Within ML-r²SCAN and r²SCAN+rVV10, K4CePu3S8 (No. 166) is found to have an electronic dielectric constant of 5.0.